# Learned estimates of DFT results for materials that may not exist (not calculations)

Crystal	Symmetry	System	Method	Remark	Result
SmLuO3	Ibca	neutral vacancy on the oxygen sublattice, O-rich	ML-r²SCAN	-	defect formation energy 6.88 eV
Tb6Al2SiS10	I-4m2	sulfur antisite on the aluminum site	ML-DD-RSH-CAM	further charges may be stable; 4f levels left out	transition level above valence band (+1/0) 0.44 eV
K4PdAs2S8	P-1	-	ML-r2SCAN+rVV10	-	shear modulus 9.0 GPa
Na6BaTi8O20	R-3	neutral vacancy on the titanium sublattice, Ti-rich	ML-r²SCAN	-	defect formation energy 13.01 eV
ordered Ga0.75Sc0.25N	Cm	substitutional zinc impurity at the gallium site	ML-r2SCAN with HSE06 band edges	further charges may be stable	transition level above valence band (0/-1) 0.66 eV
TlHo3Te2	Immm	-	ML-HSE	4f levels left out	estimated band gap 0.00 eV
LaMg2NbN4	Pmn21	substitutional cobalt impurity at the magnesium site	ML-r2SCAN with HSE06 band edges	further charges may be stable	transition level above valence band (+1/0) 1.18 eV
calcium fluoride (110)/hexagonal molybdenum disulfide (0001)	-	-	ML-r2SCAN+rVV10 with HSE06 band edges	-	valence offset (film less substrate) -3.24 eV